Estimates, from a fitted model

# ML-estimated band gap [eV]; ML-estimated melting temperature [K]; ML-estimated electronic permittivity; ML-estimated static dielectric constant; ML-estimated characteristic Debye temperature [K]
NbCu0.24Li2.76Te4: 1.5, 940, 6.0, 8.1, 152
Eu0.2Dy0.8TaO4: 4.3, 2200, 4.27, 17.1, 406
O9Se3Tb2 (No. 2): 4.4, 1100, 3.53, 10.0, 276
Sn0.09Pb0.91Se: 0.12, 1300, 24.4, 291, 172
Cs2HfI5.8Cl0.2 (Fm-3m): 2.7, 1100, 3.91, 7.7, 105
Ba3O16P2Se4: 5.0, 1200, 3.06, 9.0, 285
PICl6: 2.7, 310, 3.80, 5.0, 139
In2FeS3.8Se0.2: 1.4, 1400, 6.9, 13.4, 257
O6WYb2: 4.1, 2300, 4.21, 19.3, 404
O4SY2 (No. 227): 4.0, 1700, 3.59, 10.7, 412
Cs2H6N3Rb: 3.2, 520, 2.80, 7.9, 192
KScSe1.9I0.1O6 (No. 62): 5.0, 1100, 3.11, 8.7, 307
Ga0.25In0.75N: 1.3, 1700, 6.4, 12.0, 432
Al1.9Rh0.1O3 (No. 167): 4.7, 2200, 3.17, 9.9, 950
Zn0.96Cd0.04S: 3.5, 1800, 5.1, 8.3, 335
MnC3S2BrN3: 4.1, 590, 3.45, 5.5, 195
Cu2MoSe4: 1.3, 970, 8.1, 8.5, 202
C4O4Te: 2.7, 510, 3.59, 4.92, 210
S8Sb2SmTb: 1.6, 1200, 7.6, 18.7, 249
EuDyAgTe3 (Pnma): 1.2, 1400, 9.0, 15.7, 171
Zn0.6Cr2Hg0.4Se4: 1.0, 1400, 9.0, 12.9, 238
HfO8Te2 (No. 198): 3.4, 1500, 3.64, 13.9, 400
AlAs3In2: 1.2, 1300, 10.2, 13.0, 277
Br4Dy2PbS2: 2.5, 1100, 5.1, 16.2, 162
PbMo0.62Te0.38O4: 3.3, 1200, 4.82, 29.1, 242
Cu0.88Ga0.815Ge0.17O1.4S0.6: 2.0, 1400, 5.1, 10.0, 369
BaTa2V1.75As0.25O11: 2.5, 1700, 4.11, 27.6, 355
Ge4HInK2O11: 4.4, 1300, 2.76, 7.6, 371
TlGdSe2: 1.6, 1500, 8.1, 22.5, 176
Cu2CdSi0.75Ge0.25S4: 2.4, 1300, 6.2, 9.2, 305
AgHNd2O3: 2.8, 1500, 5.2, 20.0, 314
GaS3Sc: 2.6, 1400, 5.7, 11.5, 303